Rough figures, taken from calculations and perturbed at random

According to approximate HSE06, a complex of S in place of one O atom and an extra, interstitial O atom in monoclinic HfO2 (remark: S_O–O_i(+2) has rearranged away from the named sites; S_O–O_i(0) has rearranged away from the named sites) has a location of ε(+2/0) above the valence band edge of 3.51 eV.